Estimated by a model fitted to DFT

4H-SiC, interstitial C in the first coordination shell of Ti substituting for Si; ML-HSE06; binding energy of the +2 complex 0.91 eV
bixbyite In2O3 in Ia-3, complex of a missing In atom and interstitial Cu; ML-estimated HSE06; binding energy (attraction positive) for v_In(-2) + Cu_i(+1) → v_In–Cu_i(-1) 3.88 eV
monoclinic HfO2, Na substituting for Hf paired with Ta substituting for Hf at nearest-neighbour distance; surrogate HSE06; association energy for Na_Hf(-3) + Ta_Hf(0) → Na_Hf–Ta_Hf(-3) 0.21 eV
bulk hexagonal BN, Mo_B-Fe_i pair; estimated HSE06; neutral-state association energy 2 eV
beta-Ga2O3 in C2/m, single Ga vacancy next to the Sr-on-Ga substitution; estimated HSE06; binding energy (positive if they attract) (Sr_Ga(-1) + v_Ga(-2) → Sr_Ga–v_Ga(-3)) 0.14 eV
diamond-cubic Ge in Fd-3m, Cu_i interstitial beside a Bi_Ge substitution; surrogate HSE06; binding energy for E_F pinned at mid-gap -0.32 eV
c-Si, interstitial potassium beside a potassium atom occupying a silicon site; ML-HSE06; pair binding energy at total charge -1 1.27 eV
2H-WS2 in P63/mmc, Ge_W-Sr_W pair; surrogate HSE06; Fermi-level-dependent binding energy at the conduction band's bottom -1.22 eV
2H-MoS2, first-neighbour pair formed by W occupying one Mo site and a single Mg atom replacing Mo; ML-estimated HSE06; energy lowering upon pairing, Mg_Mo(-3) + W_Mo(0) → Mg_Mo–W_Mo(-3) -0.06 eV
HfZrO4 in Pc, Ge on Zr's site next to P on Hf's site, an ordered alloy; ML-estimated HSE06; fixed-charge binding energy (q = -5) -0.18 eV
Cu2O in Pn-3m, Ga-on-Cu substitution next to one Re atom in place of a host Cu atom; surrogate HSE06; binding energy (positive if they attract) (Ga_Cu(+1) + Re_Cu(+2) → Ga_Cu–Re_Cu(+3)) -0.85 eV
monoclinic ZrO2, Cd_Zr-V_O complex; ML-predicted HSE06; binding energy for E_F pinned at the conduction band's bottom 0.88 eV
alpha-quartz SiO2 in P3221, complex of F on the O site and an extra, interstitial O atom; estimated HSE06; binding energy (positive if they attract) (between neutral defects) 4.67 eV
sinoite (Si2N2O), F_N-Ti_Si pair; ML-HSE06; complex binding energy for total charge +1 1.41 eV
cubic GaAs, Si on As's site next to interstitial Fe; surrogate HSE06; complex binding energy, Si_As(-1) + Fe_i(+1) → Si_As–Fe_i(0) 0.52 eV
crystalline InGaZnO4, with Ga and Zn ordered in rows, Ge_Ga-Ge_Ga pair; ML-estimated HSE06; pair binding energy at total charge +2 -0.38 eV
zinc-blende ZnTe, V_Zn defect directly beside Lu at a site normally held by Zn; ML-estimated HSE06; equilibrium binding energy at the valence band's top 0.42 eV
zinc-blende CdTe in F-43m, complex of the F interstitial and a single F interstitial at nearest-neighbour separation; surrogate HSE06; binding energy of the complex formed via F_i(-1) + F_i(+1) → F_i–F_i(0) 0.72 eV
cubic GaP, Al occupying one Ga site paired with Te at a site normally held by P at nearest-neighbour distance; ML-estimated HSE06; binding energy (positive if they attract) (Al_Ga(0) + Te_P(+1) → Al_Ga–Te_P(+1)) 0.01 eV
hexagonal La2O3 in P-3m1, single Ca atom replacing La as a nearest neighbour of an empty La lattice site; ML-HSE06; binding energy (positive if they attract) (Ca_La(-1) + v_La(-1) → Ca_La–v_La(-2)) 0.24 eV
wurtzite ZnO in P63mc, Cl occupying one O site adjacent to substitutional C on the O site; ML-estimated HSE06; binding energy (attraction positive) for C_O(+2) + Cl_O(+1) → C_O–Cl_O(+3) -0.62 eV
C in Fd-3m, V_C-Cu_i complex; ML-HSE06; energy gain upon v_C(0) + Cu_i(+1) → v_C–Cu_i(+1) 4.31 eV
MgO in Fm-3m, single Re atom replacing Mg in the first coordination shell of Zr substituting for Mg; ML-predicted HSE06; binding energy of the +5 complex -2.35 eV
anatase (TiO2), Al_Ti-Na_Ti pair; surrogate HSE06; binding energy (positive if they attract) (Al_Ti(-1) + Na_Ti(-3) → Al_Ti–Na_Ti(-4)) -0.13 eV